Approximate values: calculated results with some random noise added.

For reference, the approximate r²SCAN (Ansatz, on a learned potential's structure, mesh ang: 32) per-defect segregation energy for a Σ11(113) grain boundary in Mo with its roomy atom taken out and its tight atom taken out is about -3.4 eV.
Based on approximate r2SCAN, the per-defect segregation energy for a (10-11) grain boundary in ruthenium modeled in a 3-fold cell with carbon occupying interstice 2 and replacing the host atom at the spacious site is estimated at about 0.20 eV.
Going by approximate r²SCAN (Ansatz, relaxing), the per-defect segregation energy for the Ru (10-15) GB + O interstitial (site #1) should be about -2.38 eV.
As for a Σ13(510) GB in molybdenum with a substitutional sulfur solute at the expanded site, the per-defect segregation energy with approximate LDA (VASP, on a learned potential's structure, mesh ang: 32) comes out at -0.4 eV.
If approximate r2SCAN is used for a Σ7 twist (111) grain boundary in Cu with its roomy atom taken out, in a 2-fold cell, the resulting per-defect segregation energy is -0.47 eV.
Within approximate r2SCAN, the per-defect segregation energy for a Σ9(114) grain boundary in W with O in hole 1, in a 2-fold cell comes to about -2.90 eV.
With the approximate r2SCAN functional, the per-defect segregation energy for a co-doped Ru (20-21) grain boundary (O at interstitial position 1, H at interstitial position 3, Cl on the large-volume substitutional site) works out to -1.36 eV.
System: Ru (11-24) GB structure 2 with vacancies V_Ru (loose site) + V_Ru (tight site); functional: approximate r2SCAN; per-defect segregation energy: about -1.6 eV.
